Rough figures, taken from calculations and perturbed at random

## baddeleyite-type HfO2, In on Hf's site next to a vacancy of O
approximate HSE06 results
binding energy (attraction positive) for In_Hf(-1) + v_O(-2) → In_Hf–v_O(-3): 1.16 eV